Estimates, from a fitted model

For each compound: ML-estimated band-gap energy [eV]; ML-estimated static relative permittivity; ML-estimated volume per atom V₀ [Å^3]
InSi2SBr9 = 3.4 6.0 32
ZnLu1.92Sc0.08S4 = 2.7 12 23
In<sub>6.53</sub>Sb<sub>19.47</sub>S<sub>38</sub> = 1.6 60 24
Br6Cs3Gd = 4.8 6.3 43
Ga<sub>0.68</sub>Al<sub>0.32</sub>As<sub>0.54</sub>P<sub>0.46</sub> = 2.1 11 21
K<sub>3</sub>La<sub>0.99</sub>Pr<sub>0.01</sub>P<sub>2</sub>O<sub>8</sub> = 7.6 10 14.8
La<sub>1.7</sub>Nd<sub>0.3</sub>Te<sub>2</sub>O = 1.3 22 28
K2ZrI2Cl4 = 2.8 9 33
Cd0.07In0.93Sb0.95Te0.05 = 0.34 18 34
ordered Zn<sub>0.75</sub>Hg<sub>0.25</sub>S = 2.4 10 21
La<sub>0.2</sub>Y<sub>0.8</sub>H<sub>3</sub> = 2.4 19 10.1
Sr<sub>2</sub>TeO = 3.2 12 27
HoIn<sub>3</sub>Te<sub>3</sub>Se<sub>3</sub> = 1.1 15 31
ZrAsN3 = 2.6 18 12.2
Sm<sub>3</sub>AlIn<sub>2</sub>S<sub>9</sub> = 2.1 18 22
Ba<sub>4</sub>Sb<sub>3</sub>Se<sub>8</sub>Cl = 1.5 24 31
Gd<sub>1.9</sub>Lu<sub>0.1</sub>Hf<sub>2</sub>O<sub>7</sub> = 5.1 33 13.3
KCu<sub>3</sub>PSe<sub>4</sub> = 2.0 10 23
monoclinic PPbTe<sub>3</sub> [P2<sub>1</sub>/c] = 0.9 32 31
K<sub>2</sub>Cu<sub>3</sub>Pb<sub>5</sub>O<sub>14</sub> = 1.4 16 14.5
Cs2Li2SnS4 = 3.2 8.0 28
CaSc2WO6 = 1.5 18 11.6
tetragonal CuYSO [P4/nmm] = 3.0 17 15.3
Cu<sub>3</sub>NbS<sub>3.51</sub>Se<sub>0.49</sub> = 2.5 6.4 20
Cs<sub>3</sub>As<sub>2</sub>Br<sub>7.4</sub>I<sub>1.6</sub> = 2.4 12 37
rhombohedral Ni<sub>0.99</sub>Mg<sub>0.01</sub>CO<sub>3</sub> [R-3c] = 4.3 6.8 9.0
NaNdH<sub>2</sub>S<sub>1.6</sub>W<sub>0.4</sub>O<sub>9</sub> = 4.6 8 12.2
BaBi0.2La0.8ClTe2 = 1.3 20 34
Al<sub>2</sub>Pb<sub>3</sub>S<sub>6</sub> = 2.2 31 25
Cs2BaP1.8Sb0.2S6 = 3.4 9 30
Na<sub>2</sub>ZnPt<sub>3</sub>O<sub>8</sub> = 1.7 10 11.8
Rb<sub>4</sub>Ge<sub>5</sub>As<sub>8</sub>Se<sub>24</sub> = 1.8 15 28